Estimated by a model fitted to DFT

formula	space group	case	method	remark	result
bulk 2H-MoS2	-	Ca on Mo's site next to P on S's site	surrogate HSE06	shallow levels aren't counted	ε(0/-1) above the valence band maximum 0.36 eV
4H-SiC	P63mc	complex of Co on the Si site and an extra, interstitial O atom	estimated HSE06	shallow levels aren't counted	-1/-2 thermodynamic level (from VBM) 2.23 eV
hexagonal La2O3	-	Br on O's site next to interstitial Fe	ML-HSE06	shallow levels aren't counted	transition level above valence band (+3/+2) 2.39 eV
bixbyite In2O3	-	first-neighbour pair formed by one Ge atom in place of a host In atom and the B-on-In substitution	surrogate HSE06	shallow levels aren't counted	+2/+1 thermodynamic level (from VBM) 0.58 eV